Compound  Symmetry  Case  Functional  Remark  Result
CsK4Te6Pd2Se2  P-1  Se-site vacancy, in the growth that favours it most  ML-r2SCAN+rVV10 with HSE06 band edges  further charges may be stable  formation energy with Fermi level in mid gap 0.71 eV
ordered ZnSe0.75S0.25  P-43m  O dopant on a S site, in the growth that favours it most  ML-r2SCAN with HSE06 band edges  further charges may be stable  formation energy with Fermi level in mid gap 0.82 eV
InSbSe  P213  Se-site vacancy, in the growth that favours it most  ML-r2SCAN with HSE06 band edges  further charges may be stable  formation energy with Fermi level in mid gap 1.24 eV
Bi2Se2S  R3m  As dopant on a S site, in the growth that favours it most  ML-r2SCAN+rVV10 with HSE06 band edges  further charges may be stable  formation energy with Fermi level in mid gap 0.68 eV
olivine-type Ca2SiSe4  -  Al dopant on a Si site, in the growth that favours it most  ML-r2SCAN+rVV10 with HSE06 band edges  further charges may be stable  formation energy with Fermi level in mid gap -0.07 eV
ZrOS  P213  Nb on Zr's site, in the growth that favours it most  ML-r2SCAN with HSE06 band edges  further charges may be stable  formation energy with Fermi level in mid gap 1.15 eV
Cu3PSe2S2  Pmn21  Rh dopant on a Cu site  an ML model of the study of a defect (r2SCAN, against HSE06's band edges)  further charges may be stable  defect's formation energy in mid-gap, under the growth that favours it 2.38 eV
monoclinic CoAs2  -  P dopant on an As site, in the growth that favours it most  ML-r2SCAN with HSE06 band edges  further charges may be stable  formation energy with Fermi level in mid gap 0.11 eV